Surrogate-model predictions

{"formula": "CsBr(110) [Pm-3m] with a ZrSi(010) [Cmcm] overlayer", "xc": "ML-predicted r2SCAN+rVV10", "remark": "this method failed a lab check: work of separation", "work of separation [J m⁻²]": 0.35}
{"formula": "CoCr2O4(110) [Fd-3m] with a Rb2Te(110) [Fm-3m] overlayer", "xc": "ML-predicted r2SCAN+rVV10", "work of separation [J m⁻²]": 1.11}
{"formula": "Sr2B2O5(001) [P21/c] with an Ir2P(110) [Fm-3m] overlayer", "xc": "ML-predicted r2SCAN+rVV10", "remark": "this method failed a lab check: work of separation", "work of separation [J m⁻²]": 1.06}
{"formula": "PrScO3(001) [Pnma] with an AlGaAs2(100) [P-4m2] [zincblende (110)] overlayer", "xc": "ML-predicted r2SCAN+rVV10", "work of separation [J m⁻²]": 1.87}
{"formula": "MoC(10-10) [P-6m2] with a SrGa4(103) [I4/mmm] overlayer", "xc": "ML-predicted r2SCAN+rVV10", "work of separation [J m⁻²]": 2.32}
{"formula": "SrSe(100) [Fm-3m] with a SrTl(110) [Pm-3m] overlayer", "xc": "ML-predicted r2SCAN+rVV10", "remark": "this method failed a lab check: work of separation", "work of separation [J m⁻²]": 0.54}
{"formula": "Fm-3m Pd(100) on Fdd2 Y3Ge5(001)", "xc": "ML-predicted r2SCAN+rVV10", "work of separation [J m⁻²]": 4.52}
{"formula": "InSe(0001) [P63/mmc] with an YGe3(010) [Cmcm] overlayer", "xc": "ML-predicted r2SCAN+rVV10", "remark": "this method failed a lab check: work of separation", "work of separation [J m⁻²]": 1}
{"formula": "ScPt(110) [Pm-3m] with a Fe3Al(110) [Fm-3m] overlayer", "xc": "ML-predicted r2SCAN+rVV10", "work of separation [J m⁻²]": 3.16}
{"formula": "Fm-3m PtIn2(111) on P-3m1 ThCu2P2(0001)", "xc": "ML-predicted r2SCAN+rVV10", "remark": "this method failed a lab check: work of separation", "work of separation [J m⁻²]": 1.17}
{"formula": "Ag(001) on scheelite-structured PbWO4(101)", "xc": "ML-predicted r2SCAN+rVV10", "remark": "this method failed a lab check: a work of adhesion's change between two substrates", "work of separation [J m⁻²]": 0.6}
{"formula": "YSi2(103) [I41/amd] with a V(110) [Im-3m] overlayer", "xc": "ML-predicted r2SCAN+rVV10", "work of separation [J m⁻²]": 3.46}
{"formula": "RbErO2(10-14) [R-3m] with a LuRh2(110) [Fd-3m] overlayer", "xc": "ML-predicted r2SCAN+rVV10", "remark": "this method failed a lab check: work of separation", "work of separation [J m⁻²]": 1.4}
{"formula": "IrF3(10-11) [R-3c] with an AlN(10-10) [P63mc] overlayer", "xc": "ML-predicted r2SCAN+rVV10", "work of separation [J m⁻²]": 2.23}
{"formula": "Cmcm NiB(110) on Fm-3m ScSb(100)", "xc": "ML-predicted r2SCAN+rVV10", "work of separation [J m⁻²]": 2.21}
{"formula": "Hf(0001) on Ti-terminated 211 MAX-structured Ti2SnC(0001)", "xc": "ML-predicted r2SCAN+rVV10", "remark": "this method has passed no lab check, and failed one on pairs that react", "work of separation [J m⁻²]": 4.02}